These calculated values have been blurred a little, so none is exact

Calculations on Zr(i), q = +2 in Sc2O3 (bixbyite) with approximate r2SCAN yield a rate-limiting migration barrier (in all three dimensions) of 1.54 eV.

Calculations on the interstitial Na atom with charge +1 in Al2O3 (corundum) with approximate r2SCAN yield a kinetic barrier to long-range diffusion (within the (0 0 1) plane) of 2.42 eV.

With approximate r2SCAN, we obtain for Fe on Al moving with a neighbouring V_Al in the -3 charge state in AlAs (zinc-blende, unpaired electrons: 5) a migration barrier (in all three dimensions) of 1.13 eV.

Calculations on He_i in bcc W with approximate r2SCAN yield an energy barrier for diffusion (excluding formation) (in all three dimensions) of 0.41 eV.

With approximate r2SCAN, we obtain for interstitially diffusing Zn, q = 0 in MoS2 (space group P63/mmc) (bulk 2H) a long-range migration barrier (within the (0 0 1) plane) of 1.3 eV.

With approximate r2SCAN, we obtain for interstitial As diffusion in BN (space group F-43m) (zinc-blende, charge -1) a migration barrier (in all three dimensions) of 6.57 eV.

Calculations on interstitial Zn atoms in the +2 charge state in CaF2 (space group Fm-3m) (fluorite-type) with approximate HSE06 yield a migration barrier (in all three dimensions) of 1.86 eV.

Calculations on F migration by the interstitial mechanism in ZrSiO4 (space group I41/amd) (zircon-type, charge +1) with approximate r2SCAN (remark: At the highest saddle the closed shell isn't the lowest electronic state) yield a kinetic barrier to long-range diffusion (along [0 1 0]) of 1.78 eV.

Calculations on Mg_Ta with a neighbouring V_Ta in WC-type TaN with approximate r2SCAN yield a migration energy (within the (0 0 1) plane) of 2.85 eV.

With approximate DFT (r2SCAN), we obtain for vanadium hopping between interstitial positions in cubic BAs (boron monoarsenide) (space group F$\bar{4}$3m) (zinc-blende, 1+ charge state, unpaired electrons: 2) a 3D migration energy barrier E$_{m}$ of 3.12 eV.

Calculations on N migration by the vacancy mechanism in SiO2 (space group P3221) (α-quartz, on O's site, paired with a vacancy of O, charge -1) with approximate HSE06 (remark: At the highest saddle the closed shell isn't the lowest electronic state) yield a migration barrier (along [0 0 1]) of 5.77 eV.

With approximate HSE06, we obtain for Ta(i) in the +3 charge state in Ga2O3 (space group C2/m) (β-phase) (remark: In r2SCAN a form with the displaced host atom further from the guest, or the host further rearranged, lies up to 0.5 eV below the lowest compact form) a migration barrier (along [0 0 1]) of 1.62 eV.

With approximate r2SCAN, we obtain for vacancy-mediated Mg_Mo (V_Mo partner) in bcc Mo a migration enthalpy (in all three dimensions) of 1.15 eV.

With approximate r2SCAN, we obtain for mobile interstitial Fe, q = +2 in ZnO (space group P63mc) (wurtzite, unpaired electrons: 4) a migration barrier (within the (0 0 1) plane) of 0.45 eV.

With approximate r2SCAN, we obtain for the Ta interstitial [+5] in TiO2 (space group I41/amd) (anatase) (remark: In r2SCAN a form with the displaced host atom further from the guest, or the host further rearranged, lies up to 0.3 eV below the lowest compact form) a hopping barrier for long-range diffusion (in all three dimensions) of 2.29 eV.

With approximate HSE06, we obtain for interstitial Sb diffusion in SrTiO3 (space group I4/mcm) (tetragonal, charge +5) a kinetic barrier to long-range diffusion (in all three dimensions) of 3.78 eV.